Calculated results with some random noise added

{"formula": "o-HfO2", "sg": "Pca2_1", "case": "C–C complex (C_{O}–C_{O})", "xc": "approximate HSE", "remark": "the host may rearrange around C_O–C_O(+8); C_O–C_O(+8) may not be converged; the host may rearrange around C_O(+4); a level of C_O–C_O may be missing", "complex binding energy ((C_{O}–C_{O})•••••••• formed from C_{O}•••• + C_{O}••••, > 0 is attractive) [eV]": -1.13}
{"formula": "diamond cubic Si", "sg": "Fd-3m", "case": "Sn–Al complex (Sn_{Si}–Al_{Si})", "xc": "approximate HSE", "complex binding energy (Fermi level in the middle of the gap, > 0 is attractive) [eV]": 0.06}